Learned estimates of DFT results for known or invented materials

ML-r2SCAN run on PdIn2Al8 (R3) finished: bulk resistivity × electron mean free path = 12 ×10⁻¹⁶ Ω m²
ML-r2SCAN run on ZrZn6In11Rh4 (Cmmm) finished: bulk resistivity × electron mean free path = 23 ×10⁻¹⁶ Ω m²